Estimates for ideal, clean interfaces

Q: What does ML-predicted r2SCAN+rVV10 give for Fm-3m La(111) on Fm-3m Rb2S(111) (remark: this method failed a lab check: work of separation)?
A: The work of separation (WoS) is 0.41 J/m2.

Task: estimate the ML-predicted r2SCAN+rVV10 result for Pnma CaSnO3(010) on P4/nmm SrHCl(001).
Answer: work of separation (WoS) 0.84 J/m2

Q: What does ML-predicted r2SCAN+rVV10 give for Ga(010) bonded to FeSi-structured RhSi(001) (remark: this method has passed no lab check, and failed one on pairs that react)?
A: The interfacial cleavage energy is 2.16 J/m2.

Q: What does ML-predicted r2SCAN+rVV10 give for bcc Na(111)/cubic HfO2(111) (remark: this method failed a lab check: work of separation)?
A: The work of separation (WoS) is 0.62 J/m2.